Machine-learning estimates, not calculations

estimated HSE06 run on wurtzite GaN, substitutional Y on the Ga site adjacent to the Be interstitial finished: binding energy of the neutral pair = 0.37 eV
ML-HSE06 run on 4H-SiC (P63mc), complex of F substituting for C and B at a site normally held by C at nearest-neighbour separation finished: binding energy (positive if they attract) (between neutral defects) = 3.26 eV
ML-predicted HSE06 run on c-BN, nearest-neighbor pair of a N atom at an interstitial site and Si replacing a B atom finished: fixed-charge binding energy (q = -2) = 2.22 eV
ML-estimated HSE06 run on polar orthorhombic HfO2, B replacing a Hf atom paired with a vacant O site finished: charge-neutral pair binding energy = 3.92 eV